| crystal | space group | case | functional | remark | result |
|---|---|---|---|---|---|
| rhombohedral ZrSb(PO$_4$)$_3$ | R3c | - | ML-hybrid DFT (HSE06) | - | electronic permittivity 2.66 |
| C in hcp Co at 750 K | - | - | ML-DFT (r2SCAN) | - | free energy of segregation to grain boundaries -0.55 eV |
| Ti2Nb2Pt3O | R-3m | - | ML-DFT (r2SCAN) | - | bulk modulus 221 GPa |
| 59.2WO$_3$-24.6Nb$_2$O$_5$-16.2Ta$_2$O$_5$ glass (mol%) | - | - | ML-r²SCAN with HSE06's shift | a learned potential made the glass; this method failed a lab check | estimated Tauc gap 4.04 eV |
| tetragonal Mg$_2$IrIn$_8$ | P4/mmm | - | ML-DFT (r2SCAN) | - | estimated band gap 0.00 eV |
| Ca2Ni3Zn | P63/mmc | neutral Ca vacancy, Ca-rich | ML-DFT (r2SCAN) | - | defect formation energy 1.56 eV |
| YBaTe₂F | #123 | - | ML-DFT (r2SCAN) | - | mean electron mass 0.30 electron masses |
| cubic La$_4$RhTe$_3$ | Pm$\bar{3}$m | - | ML-r²SCAN+rVV10 | - | estimated band gap 0.00 eV |
| largely disordered NiTi/ZrO$_2$ stack | - | - | ML-DFT (r2SCAN) | a learned potential made the glass | unrelaxed work of separation 4.38 J/m² |
| amorphous Mg69Si25Al4Ti2 oxide | - | - | ML-DFT (r2SCAN) | a learned potential made the glass | estimated gap with tail states 3.80 eV |
| rhombohedral Sr$_2$NI (0001) grown on β-TeO$_3$ (11$\bar{2}$0) | - | - | ML-r²SCAN+rVV10 with HSE06 band edges | - | valence offset (film less substrate) 2.80 eV |
| Sr-ended SrHfO$_3$ (010) (orthorhombic perovskite structure) covered by Sb (0001) | - | - | ML-r²SCAN+rVV10 with HSE06 band edges | - | electron barrier 3.81 eV |